Machine-learning estimates, not calculations

Q: What does surrogate r2SCAN+rVV10 give for cubic DyH2(111) on tetragonal Cu2HgSiTe4(103) (remark: this method failed a lab check: work of separation)?
A: The work per unit area to separate the interface into two free surfaces is 1.23 J/m^2.

Q: What does surrogate r2SCAN+rVV10 give for tetragonal Sn(110) on hexagonal Y5Ge3(10-10)?
A: The work per unit area to separate the interface into two free surfaces is 2.25 J/m^2.

Q: What does surrogate r2SCAN+rVV10 give for cubic SrO(100) on tetragonal Ba2OTe(001)?
A: The work per unit area to separate the interface into two free surfaces is 0.38 J/m^2.

Task: estimate the surrogate r2SCAN+rVV10 result for cubic ScPt(111) on fcc Al(110).
Answer: work per unit area to separate the interface into two free surfaces 3.4 J/m^2

Q: What does surrogate r2SCAN+rVV10 give for fcc Co(100) on η′-Cu6Sn5(001)?
A: The work per unit area to separate the interface into two free surfaces is 2.93 J/m^2.

Task: estimate the surrogate r2SCAN+rVV10 result for orthorhombic Ir2Si(001) on hexagonal Ta2GaC(0001).
Answer: work per unit area to separate the interface into two free surfaces 5.53 J/m^2

Q: What does surrogate r2SCAN+rVV10 give for L12 ScRh3(111) on hexagonal Re(0001)?
A: The work per unit area to separate the interface into two free surfaces is 5.52 J/m^2.

Q: What does surrogate r2SCAN+rVV10 give for Pm-3m MgPd(100) on Im-3m Mo(111)?
A: The work per unit area to separate the interface into two free surfaces is 3.74 J/m^2.

Q: What does surrogate r2SCAN+rVV10 give for cubic LaZn(110) on hexagonal BeO(11-20) (remark: this method failed a lab check: work of separation)?
A: The work per unit area to separate the interface into two free surfaces is 0.78 J/m^2.

Task: estimate the surrogate r2SCAN+rVV10 result for cubic LaMg(100) on hexagonal Ru(10-10).
Answer: work per unit area to separate the interface into two free surfaces 3.65 J/m^2

Q: What does surrogate r2SCAN+rVV10 give for hexagonal Pm(0001) on rhombohedral B6As(0001) (remark: this method failed a lab check: work of separation)?
A: The work per unit area to separate the interface into two free surfaces is 3.4 J/m^2.

Task: estimate the surrogate r2SCAN+rVV10 result for Imma BaAg2(011) on P42/ncm AuI(001) (remark: this method failed a lab check: work of separation).
Answer: work per unit area to separate the interface into two free surfaces 0.73 J/m^2

Q: What does surrogate r2SCAN+rVV10 give for orthorhombic Ru5Si3(010) on anti-ThCr2Si2-type Gd2BiO2(103)?
A: The work per unit area to separate the interface into two free surfaces is 2.13 J/m^2.

Task: estimate the surrogate r2SCAN+rVV10 result for wurtz-stannite Cu2HgSiSe4(010) on rhombohedral CdCl2(0001).
Answer: work per unit area to separate the interface into two free surfaces 0.23 J/m^2

Task: estimate the surrogate r2SCAN+rVV10 result for α-BaCu2S2(100) on monoclinic As2Te3(100).
Answer: work per unit area to separate the interface into two free surfaces 0.89 J/m^2

Task: estimate the surrogate r2SCAN+rVV10 result for orthorhombic SrNbO3(010) on defect chalcopyrite ZnAl2Se4(001) (remark: this method failed a lab check: work of separation).
Answer: work per unit area to separate the interface into two free surfaces 1.44 J/m^2